| Formula | Symmetry | System | Functional | Remark | Result |
|---|---|---|---|---|---|
| amorphous GeO1.38N0.41 | - | - | ML-r²SCAN | a learned potential made the glass | formation energy -1.68 eV/atom |
| tetragonal La5Au2Ga (001) surface | #140 | - | ML-RPBE | - | RPBE Ead(HCOO) -3.38 eV |
| monoclinic Cs2GeTe2 | #6 | - | ML-r²SCAN+rVV10 | - | modulus of rigidity (G) 5.6 GPa |
| tetragonal Ta5Si3 (pentatantalum trisilicide) | #140 | - | ML-r²SCAN | - | orientation-averaged linear expansion coefficient α(300 K) 6.1 10⁻⁶/K |
| nickel(001)/calcite-structured magnesium carbonate (10−14) stack | - | - | ML-r²SCAN+rVV10 with HSE06 band edges | - | electron Schottky barrier 2.63 eV |
| monoclinic BaNiInO4 | #10 | - | ML-r²SCAN+U | - | estimated energy gap 0.60 eV |
| Ba2FeO3 | Cm | - | ML-r²SCAN | - | modulus of rigidity (G) 31.9 GPa |
| orthorhombic Sn2S3 (tin sesquisulfide) | #62 | S diffusing interstitially, path: the easiest | ML-r²SCAN+rVV10 on a learned potential's paths | - | E_mig 0.50 eV |
| amorphous Mo58Si42 oxynitride with 16% N | - | - | ML-r²SCAN with HSE06's shift | a learned potential made the glass; this method failed a lab check | estimated Eg (Tauc) 3.66 eV |
| palladium(111)/MnP-structured platinum silicide (210) stack | - | - | ML-r²SCAN+rVV10 | this method failed a lab check | separation work 3.50 J/m^2 |
| orthorhombic Pd7Se4(100) on top of orthorhombic ScAlN2(110) [wurtzite (10-10)] | - | - | ML-r²SCAN+rVV10 with HSE06 band edges | this method failed a lab check | electron Schottky barrier 2.67 eV |
| triclinic Nb6TeMoBr3Cl3O8 | #2 | - | ML-r²SCAN | - | high-frequency dielectric constant ε∞ (r2SCAN) 7.25 |
| tetragonal Ba2MgC2 (105) surface | #139 | - | ML-r²SCAN | - | WF 2.29 eV |
| NbV4Cr5 | P4/mmm | - | ML-r²SCAN | - | intraband plasma frequency 5.19 eV |
| triclinic Cs2La4Y2Ge5Se7 | #1 | - | ML-r²SCAN | - | modulus of rigidity (G) 17.9 GPa |
| tetragonal Ba5Sb2O2 | #123 | - | ML-r²SCAN | - | high-frequency dielectric constant ε∞ (r2SCAN) 7.57 |
| β-(AlxGa1−x)2O3 (x = 0.25)/β-(AlxIn1−x)2O3 (x = 0.75) heterojunction, (010) orientation, at the in-plane lattice constant of β-Al0.25Ga1.75O3 | - | - | an ML model of a dielectric-dependent hybrid + SOC | this method failed a lab check | barrier height for electrons going from β-Al0.5Ga1.5O3 to β-Al1.5In0.5O3 0.29 eV |
| potassium(110)/berlinite-structured gallium phosphate (01−12) stack | - | - | ML-r²SCAN+rVV10 | this method failed a lab check | separation work 1.24 J/m^2 |
| orthorhombic Rh4Ag3Ga (101) surface | #47 | - | ML-r²SCAN+rVV10 | - | WF 4.74 eV |
| YBiMo2O8 | P-1 | - | ML-HSE06 | - | electronic dielectric constant 5.38 |
| tetragonal La3Si6N11 | #100 | - | ML-r²SCAN | - | bulk modulus B 160 GPa |
| nickel(111)/β-NaFeO2-structured lithium gallate (010) stack | - | - | ML-r²SCAN+rVV10 with HSE06 band edges | - | electron Schottky barrier 1.68 eV |
| BaGe on AlGaN2(000-1) | - | - | ML-r²SCAN | - | energy per unit interface area 1.46 J/m^2 |
| chromium in tungsten at 700 K | - | - | ML-r²SCAN | - | ΔG_seg (bulk → GB) -0.60 eV |
| orthorhombic Bi2Mg10Te7 | #44 | - | ML-HSE06 | - | estimated energy gap 2.01 eV |
| LiBiTiO4 | P-1 | - | ML-r²SCAN+rVV10 | - | conduction-band effective mass 1.52 m_0 |
| monoclinic FrAlPH5 | #14 | at 300 K | ML-r²SCAN | - | kL (no isotope scattering) 1.09 W/(m·K) |
| Co4Sn3GeO14 | P2/m | - | ML-r²SCAN | - | bulk modulus B 221 GPa |
| AgTi2S4 | C2/m | - | ML-r²SCAN | - | estimated energy gap 0.00 eV |
| InAs1−xPx (x = 0.375)/indium phosphide heterojunction, (001) orientation, at the in-plane lattice constant of AlAs0.25Sb0.75 | - | - | ML-HSE06 + SOC | this method failed a lab check | barrier height for holes going from InAs0.625P0.375 to InP 0.18 eV |
| monoclinic Y8CrRuSe6 | #10 | - | ML-r²SCAN+D4 | - | modulus of rigidity (G) 41.9 GPa |
| tetragonal Sr3CrSbO7 | #107 | - | ML-HSE06 | - | electronic dielectric constant 3.85 |